Estimates, from a fitted model

Columns: ML-estimated room-temperature thermal conductivity [W m⁻¹ K⁻¹]; ML-estimated atomic volume [Å³]; ML-estimated bulk modulus B [GPa]
Y₀.₉₉In₀.₀₁VO₄ [I4₁/amd]: 10 13.32 132
In₆Br₁₃: 1.0 34.3 13.3
Mn2Al4Si4.25Ta0.75O18: 3.3 13.76 113
Mg₄Y₄Ge₅: 9 21.9 70
AuI₅O₁₄: 1.3 15.44 29.7
AgSbO₂: 1.3 16.15 41.8
SeRhSb: 7.4 19.59 128
RbCl₀.₉₂Br₀.₀₈: 2.0 36.2 16.5
Mg₂CaP₂: 6.7 21.7 58
Ir0.36Cr0.64O2: 16 9.93 257
CdS₃Ti: 1.2 20.3 71
SnGa₂Sr₆Se₁₁: 0.62 27.6 38.9
NaHoCr₂O₈: 3.6 13.53 84
Sr₀.₉₅Ba₀.₀₅ZrN₂: 4.9 14.70 150
CoZn₃N₃: 5.8 11.60 142
Mg₂Ge₀.₇₆Si₀.₂₄: 3.9 21.6 54
Zr1.064Sc0.056Ir0.98Sb0.9: 6.5 20.3 160
LiGa2Te3Cl: 1.1 28.3 24.7
Ca₃.₅₉Er₀.₄₁As₃: 1.4 25.6 52
Sm₂Sn₁.₉₂Ti₀.₀₈O₇: 2.8 13.02 197
InSe₃ [P2₁/m]: 1.1 26.9 24.2
Al₂GeO₅: 8 10.66 155
ErSr₄B₃O₁₀: 1.6 13.47 81
AsCl₅: 1.3 28.9 7.6
MgAs₂Sn: 5.6 27.1 54
CdCsAsO₃ [P2₁/c]: 0.9 19.32 37.4
NiCl2P2 [I4/mmm]: 5.3 20.1 29.3
YbHf₀.₆Zr₀.₄Si: 5.8 21.5 84
TiSr₁₅O₁₇: 2.9 16.64 93
Sr(HS)2: 3.9 20.2 20.8
HGaS₂: 5.9 18.84 32.4
Hg₂GaCl₅: 0.54 28.1 14.5